Values estimated by a neural network (not first-principles results).

We ran ML-r²SCAN on Hf2ZrSn2Pb [P4/nmm] and found that its phonon-limited resistivity at 300 K is 34 μΩ cm.
When Li3Ta4InSe4S4 [P3221, no. 154] is calculated with ML-r²SCAN, the shear modulus is 41 GPa.